Estimated by a model fitted to DFT

The complex formed by a Mn dopant on a Ga site and a Ca dopant on a Ga site in β-gallium sesquioxide in C2/m, no. 12 was studied in estimated HSE06 hybrid DFT, where its binding energy (positive if they attract) (between neutral defects) equals 1.56 eV.
Within ML-predicted HSE06 hybrid DFT, Be on Hf's site next to Ta on Hf's site in monoclinic HfO2 in P21/c is found to have a binding energy (positive if they attract) (between neutral defects) of 3.62 eV.
The complex formed by the Fe interstitial and a lattice vacancy in Si (elemental silicon) was studied in ML-estimated HSE06 hybrid DFT, where its binding energy (positive if they attract) (Fermi level at mid-gap) equals 1.96 eV.
The complex formed by a Ta dopant on a Si site and a Se dopant on a C site in 4H-carborundum was studied in estimated HSE06 hybrid DFT, where its binding energy (positive if they attract) (Se_C(+1) + Ta_Si(0) → Se_C–Ta_Si(+1)) equals 1.71 eV.